single-layer h-BN supported on ZrSiS / ML-r2SCAN+rVV10 with HSE06 band edges (remark: this method failed a lab check) / n-type Schottky barrier height: 3.7 eV